ZrO2(110) [Fm-3m] covered by SnF4(001) [I4/mmm], lattice match 2 | ML-r2SCAN+rVV10 with HSE06 band edges | valence band offset ΔE_v (positive if lower in ZrO2) -4.6 eV